Surrogate-model predictions

Task: estimate the ML-predicted HSE06 result for Ba on Zr's site next to Y on Zr's site in monoclinic ZrO2 [P21/c] (remark: shallow levels aren't counted).
Answer: (2+/1+) CTL above the VBM 0.31 eV

Task: estimate the surrogate HSE06 result for Re on the Sc site next to a Fe interstitial defect in bixbyite Sc$_{2}$O$_{3}$ (remark: shallow levels aren't counted).
Answer: (3+/2+) CTL above the VBM 2.58 eV